Predictions of a model fitted to DFT for possibly hypothetical materials (not simulated directly).

ML-r²SCAN+rVV10 gives 1L-BiOBr contacted by vanadium ditelluride a unrelaxed work of separation of 0.23 J/m². ML-HSE06 with spin–orbit coupling predicts that the AlAs$_{0.125}$Sb$_{0.875}$/AlAs$_{0.875}$Sb$_{0.125}$ heterojunction, strained to GaAs (001) (remark: this method failed a lab check) has an electron barrier from the first layer into the second of 0.09 eV. an ML model of the study of adsorption in HSE06+D4 (starting from r²SCAN's structures) gives the (331) surface of Co2ZnSn (Fm-3m) an adsorption energy of S by HSE06+D4 of -2.00 eV. ML-r²SCAN+U gives NiTiF6 (Fm-3m) an estimated band gap of 4.15 eV.